# Predictions of a model fitted to DFT (not calculations)

formula  theory  highest shear-mode piezoelectric charge coefficient [pC/N]
melilite-type Nd2Be2SiO7  ML-DFT (r2SCAN)  4.7